# Predictions of a model fitted to DFT

Q: What does ML-r2SCAN+rVV10 with HSE06 band edges give for α-MoB(001) on cubic CdS(100) (remark: this method failed a lab check)?
A: The Schottky barrier to the conduction band is 0.64 eV.

Q: What does ML-r2SCAN+rVV10 with HSE06 band edges give for fcc Au(110) on orthorhombic AlTaO4(010) (remark: this method failed a lab check)?
A: The Schottky barrier to the conduction band is 1.97 eV.

Q: What does ML-r2SCAN+rVV10 with HSE06 band edges give for cubic PtSn2(110) on tetragonal NbO2(100) (remark: this method failed a lab check)?
A: The Schottky barrier to the conduction band is 0.53 eV.

Q: What does ML-r2SCAN+rVV10 with HSE06 band edges give for Fm-3m Co2FeAl(111) on R-3m GeSb2Te4(0001) (remark: this method failed a lab check)?
A: The Schottky barrier to the conduction band is -0.04 eV.